# A fitted model's guesses for possibly hypothetical materials

Ag3Sc (P-3m1), pair of Ag_Sc and Sc_Ag antisite defects, charge: 0 | ML-r²SCAN | close anti-site pair energy 1.05 eV
Nb4MnSc2P (P-6m2), pair of Mn_Nb and Nb_Mn antisite defects, charge: 0 | ML-r²SCAN | close anti-site pair energy 0.07 eV
VAg3Al2 (P4/mmm), Al–V exchange defect, charge: 0 | ML-r²SCAN | close anti-site pair energy 0.52 eV
C6H4B2O4 (Pbca), pair of B_C and C_B antisite defects, charge: 0 | ML-r²SCAN | close anti-site pair energy 2.78 eV
Y5Al2O12 (C2), pair of Al_Y and Y_Al antisite defects, charge: 0 | ML-r2SCAN+U | close anti-site pair energy 1.97 eV
Sr4In2Te2S5 (P4/mbm), pair of Sr_In and In_Sr antisite defects, charge: 0 | ML-r2SCAN+rVV10 | close anti-site pair energy 2.90 eV
MgBe2Se3 (Cmc21), pair of Be_Mg and Mg_Be antisite defects, charge: 0 | ML-r2SCAN+rVV10 | close anti-site pair energy 0.24 eV
Y4Sc6AlSi5 (I4mm), pair of Sc_Si and Si_Sc antisite defects, charge: 0 | ML-r²SCAN | close anti-site pair energy 2.59 eV
Nb2VCo8Au4 (Cmmm), Au and V on each other's sites, charge: 0 | ML-r²SCAN | close anti-site pair energy 0.42 eV
Ba3Nb2W3O17 (P213), Nb and Ba on each other's sites, charge: 0 | ML-r²SCAN | close anti-site pair energy 4.84 eV
BaPt4P6 (C2/c), pair of Pt_Ba and Ba_Pt antisite defects, charge: 0 | ML-r2SCAN+rVV10 | close anti-site pair energy 6.66 eV
LaTa7S19 (P-6c2), pair of La_Ta and Ta_La antisite defects, charge: 0 | ML-r²SCAN | close anti-site pair energy 3.08 eV